amorphous Sb17Si16Te36Se31 by ML-r2SCAN+D3 (remark: a learned potential made the glass) => formation energy -0.14 eV atom⁻¹
cubic KTlTa2O6 [Fm-3m, no. 225] by ML-DFT-r2SCAN => conduction-band effective mass 0.41 m0
hexagonal SH4Ra(C2O4)2·2H2O [P6222, no. 180] by ML-r2SCAN+rVV10 => effective mass (holes) 7.1 m0
Al(111) on WSi-terminated W5Si3-structured W5Si3(110) by ML-r2SCAN+rVV10 (remark: this method failed a lab check) => work of separation 3.49 J/m2